Approximate values: calculated results with some random noise added.

The approximate DFT (r2SCAN) prediction for the formation energy of a vacancy of the cobalt–vacancy pair moving on the rhodium sublattice in Rh is about 1.8 eV.
The predicted metastable (1+/0) thermodynamic transition level above the valence band edge for a vacancy–aluminum defect pair (V_O–Al_Ga) in β-Ga2O3, using approximate hybrid DFT (HSE06), is 2.09 eV.
This section concerns lanthanum diffusing interstitially in garnet Y3Al5O12 (3+ charge state) (remark: r2SCAN's barrier changed by -0.34 eV from the smaller supercell to the larger, so it may not be converged in the cell's size; In r2SCAN a form with the displaced host atom further from the guest, or the host further rearranged, lies up to 0.4 eV below the lowest compact form), whose migration barrier for 3D percolation in approximate DFT (r2SCAN) is 1.19 eV.
Evaluating the transfer energy from bulk Si to bulk Ge for carbon substituted for germanium or silicon at the interface of Ge grown on Si(001) (sheet concentration of 1.69×10¹⁴ atoms/cm²) with approximate hybrid DFT (HSE06) gives 0.30 eV.
Within approximate hybrid DFT (HSE06), the pair binding energy (Fermi energy at mid-gap, positive if bound) for a germanium–cadmium defect pair (Ge_Ga–Cd_Ga) in GaN comes to 0.23 eV.
The value we adopt for the approximate PBE0 (1+/0) thermodynamic transition level above the valence band edge of N on O's site next to Sn on Ga's site in InGaZnO4 (P2/m, an ordered alloy) is 1.75 eV.
With approximate HSE06+SOC, the segregation energy E_seg from the bulk for S for Ge in plane 2 (site 3, with 2 Ge and 2 Si as neighbours) at a contact of amorphous Ti0.50(Si,Ge)0.50 on Si0.5Ge0.5, wide sample 1 is -2.20 eV.
Estimated (3+/2+) thermodynamic transition level below the conduction band edge for a vacancy–arsenic defect pair (V_C–As_Si) in 4H-SiC (approximate hybrid DFT (HSE06)): about 2.0 eV.
